Estimates from a network trained on simulations.

Au3Ga7La in R-3c; ML-DFT (r2SCAN); √⟨v_F²⟩: 6.68 ×10⁵ m/s
Co20S10Th3Y3 in Pmn21; ML-DFT (r2SCAN); √⟨v_F²⟩: 1.26 ×10⁵ m/s
CuSrTe in P-62m; ML-DFT (r2SCAN); √⟨v_F²⟩: 4.53 ×10⁵ m/s
AcBa2In3Sn4 in P-6m2; ML-DFT (r2SCAN); √⟨v_F²⟩: 5.14 ×10⁵ m/s
Cu3PtZr in P21/m; ML-DFT (r2SCAN); √⟨v_F²⟩: 4.23 ×10⁵ m/s
LuRu2SiN in Cmcm; ML-DFT (r2SCAN); √⟨v_F²⟩: 4.15 ×10⁵ m/s
Ca2IrNi in Amm2; ML-DFT (r2SCAN); √⟨v_F²⟩: 4.36 ×10⁵ m/s
In2OSc9 in P4/mmm; ML-DFT (r2SCAN); √⟨v_F²⟩: 2.27 ×10⁵ m/s
LaRu4Sr in F-43m; ML-DFT (r2SCAN); √⟨v_F²⟩: 3.53 ×10⁵ m/s
Hf12SbZn3 in Pmmm; ML-DFT (r2SCAN); √⟨v_F²⟩: 2.81 ×10⁵ m/s
MgN4Nb2Sc in Imma; ML-DFT (r2SCAN); √⟨v_F²⟩: 5.55 ×10⁵ m/s
La2Zn5In in Amm2; ML-DFT (r2SCAN); √⟨v_F²⟩: 3.71 ×10⁵ m/s
Bi2SbZn in Pnma; ML-r2SCAN+rVV10; √⟨v_F²⟩: 6.44 ×10⁵ m/s
BiGd2LuN6Rh2 in Pmmn; ML-DFT (r2SCAN); √⟨v_F²⟩: 3.40 ×10⁵ m/s
Ca6GaIn2 in P-62m; ML-DFT (r2SCAN); √⟨v_F²⟩: 4.21 ×10⁵ m/s
Ir6Li in I4/m; ML-DFT (r2SCAN); √⟨v_F²⟩: 3.65 ×10⁵ m/s